Estimated by a model fitted to DFT

1. ZrO2 [P42/nmc], Bi migration by the interstitial mechanism, tetragonal, charge +1: surrogate r2SCAN migration barrier 1.41 eV